Task: estimate the ML-DFT (r2SCAN) result for the Sm6IrO12(21-34) surface (space group R-3) (remark: 4f levels left out).
Answer: ionization potential (IP) 4.8 eV

Task: estimate the ML-HSE06 + spin-orbit coupling result for Si0.1875Ge0.8125/Si0.59375Ge0.40625 on Si(001) (remark: this method failed a lab check).
Answer: valence-band offset (Si0.1875Ge0.8125 minus Si0.59375Ge0.40625) 0.4 eV

Q: What does ML-r²SCAN+rVV10 give for Ti8H12HgN2O8 (space group P2_1/c)?
A: The hole eff. mass is 2.6 m_0.

Q: What does ML-DFT (r2SCAN) give for HfSc5Ge5AsC (space group C2/m)?
A: The α_V/3 at 300 K is 11 ×10⁻⁶ K⁻¹.